Machine-learning estimates, not calculations

{"formula": "orthorhombic V2B3(111)/cubic TiN(100) stack", "xc": "estimated r2SCAN+rVV10", "separation work [J m⁻²]": 2.51}
{"formula": "P21212 Pd7Se4(010) on I4/mcm Nb5Si3(100)", "xc": "estimated r2SCAN+rVV10", "separation work [J m⁻²]": 3.75}